ML-PBEsol predicts that tetragonal Th2BC2 (I4/mmm, no. 139) has a density of 10.3 g/cm^3.